README: all listed values are machine-learned estimates of what the stated method would give and should not be cited as calculations or measurements. Some random noise has been added.

What does ML-predicted HSE06 give for the pair binding energy (neutral charge states, negative if unbound) of Mo on the Cu sublattice adjacent to the Ca-on-Cu substitution in Cu2O? 0.83 eV.
At the ML-predicted HSE06 level, the association energy (energy released on pairing, with all species neutral) for a single Ti atom replacing Mo and Na occupying one Mo site in adjacent positions in the monolayer MoSe2 lattice is 0.66 eV.
For reference, the ML-predicted r2SCAN impurity-modified work of separation for a layer of Au(001) on a substrate of polar orthorhombic hafnia-type ZrO2(210) with 6.0e14 atoms/cm² of Si sandwiched between them (remark: not checked against measurements) is 1.1 J/m2.
When an interstitial Ag atom trapped at the Al vacancy in zinc-blende AlAs (remark: all defects neutral) is treated with ML-predicted HSE06, the pair binding energy is about 4.2 eV.
Within the ML-predicted r2SCAN+rVV10 approximation, the relaxed separation work (lower of the values for leaving the impurity on the film or on the substrate) for In(101) on TaN-ended Ta2N(-12-11) (ε-Fe2N structure) with 4.9e14 atoms/cm² of S between them (remark: this method has passed no lab check, and failed one on pairs that react) takes the value about 0.67 J/m².
Method: ML-predicted r2SCAN; property: segregation energy per atom (most stable interface position minus a position inside the semiconductor); structure: a single Ga atom replacing Si where TaIr3 meets Si(110) (remark: an idealized interface); value: -1.3 eV.
